Rough figures, taken from calculations and perturbed at random

Compound  Space group  Case  Functional  Result
wurtzite AlN  -  defect pair of a N vacancy defect and C incorporated on the N sublattice  approximate DFT-HSE06  acceptor ionization energy (-1/0) 5.21 eV
Si  Fd3̄m, #227  H hopping between interstitial positions, diamond-cubic, q=-1  approximate DFT-HSE06  migration energy (Em) for three-dimensional transport 0.39 eV